# A fitted model's guesses for known or invented materials

ML-HSE06 + spin-orbit coupling run on junction between In0.3125Ga0.6875As and In0.5Al0.4375Ga0.0625As, pseudomorphic on GaAs0.5625Sb0.4375(110) (remark: this method failed a lab check) finished: barrier height for holes going from In0.3125Ga0.6875As to In0.5Al0.4375Ga0.0625As = 0.3 eV
ML-HSE06 + spin-orbit coupling run on junction between ZnTe and Cd0.25Mg0.75S, pseudomorphic on InP(001) (remark: this method failed a lab check) finished: barrier height for holes going from ZnTe to Cd0.25Mg0.75S = 2.1 eV
ML-HSE06 + spin-orbit coupling run on junction between In0.1875Ga0.8125As0.1875Sb0.8125 and In0.1875Ga0.8125Sb, pseudomorphic on InP(001) (remark: this method failed a lab check) finished: barrier height for holes going from In0.1875Ga0.8125As0.1875Sb0.8125 to In0.1875Ga0.8125Sb = -0.2 eV
ML-HSE06 + spin-orbit coupling run on junction between InAs and In0.8125Al0.1875As0.75Sb0.25, pseudomorphic on GaSb(110) (remark: this method failed a lab check) finished: barrier height for holes going from InAs to In0.8125Al0.1875As0.75Sb0.25 = -0.2 eV